Properties predicted by machine learning for real and hypothetical materials

NaCaMg4ZnN5 (space group P-31m) was studied in ML-r²SCAN, where its bulk modulus B$_{0}$ equals 100 GPa.
Within ML-r²SCAN+rVV10 with HSE06 band edges, Cr on the Pb site (Cr$_{Pb}$) in cubic Pb$_{3}$Se$_{2}$Cl$_{2}$ (space group I2$_{1}$3) (Δμ at the growth limit of lowest defect ΔH$_{f}$) (remark: further charges may be stable) is found to have a defect formation energy E^f for a mid-gap Fermi level of 1.06 eV.